Machine-learning estimates for known or invented materials:

1. K3ZnB5O10 [P21/c, #14]: ML-r2SCAN + SOC spin-splitting coefficient αVB 0.0000 eV Å